Estimates, from a fitted model

For each compound: ML-estimated refraction index; ML-estimated formation enthalpy [eV atom⁻¹]; ML-estimated shear modulus [GPa]; ML-estimated highest phonon frequency ω_max [wavenumbers]
WO₁.₈S₀.₂: 2.8 -1.92 101 750
Br2 Mg1 O6: 1.7 -0.62 17.0 900
Br1 H8 N4 P1: 1.6 -0.37 8.7 3600